Machine-learning estimates, not calculations

| crystal | method | remark | work of interfacial separation [J/m2] |
|---|---|---|---|
| C2/c Li₃TaO₄(001) with a P2₁/m ZrTe₃(001) overlayer | ML-predicted r2SCAN+rVV10 | this method failed a lab check: work of separation | 0.32 |